Estimates, from a fitted model

Columns: ML-estimated formation enthalpy [eV per atom]; ML-estimated Young's modulus E [GPa]; ML-estimated Debye characteristic temperature [K]; ML-estimated highest Γ-point phonon frequency [cm⁻¹]; ML-estimated mean atomic volume [Å³/atom]
NaMoAsS5 = -0.61 27.7 215 499 23.1
InLu = -0.52 64 179 130 25.2
Ba3I10Si = -1.50 18.0 113 292 43.2
tellurium dichloride (TeCl2) = -0.51 21.1 148 314 29.7
RbZnBr3 = -1.55 17.3 132 232 32.6
As5Pb3 = -0.05 50 177 209 25.4
Ti0.25Zr0.75H1.5 = -0.53 131 475 1336 9.98
HfS0.8Zn2.2 = -0.70 145 302 306 16.50
N4Sc2Zn3 = -1.00 239 554 655 11.52
ordered FeIn0.5Ga0.5 = -0.08 123 309 270 15.31
BaHg6Te7O25 = -1.10 82 254 760 14.46
AuGe2 = 0.01 94 238 217 19.24
RbPrF4 (P-6) = -3.97 66 296 380 16.31
Al3Ca8 = -0.20 39.7 306 245 32.8
Ca3CdCo2Mo3O16 = -2.24 98 380 883 12.77
Mn2Nd (Cmcm) = -0.05 70 234 242 19.39
Pd4Zr3 = -0.76 96 217 229 17.78
Be2Nd2O5 = -3.47 213 510 848 10.91
europium(III) bromide (EuBr3) = -2.03 28.8 149 183 30.1
BrSYb = -2.17 43.0 179 292 27.1
TlBMo = -0.04 176 301 721 14.90
Al4O11V2 = -3.01 212 711 1004 10.58
Eu0.4Ba0.6O0.96 = -3.02 106 298 255 19.38
Au7Nb3 = -0.16 187 250 189 16.81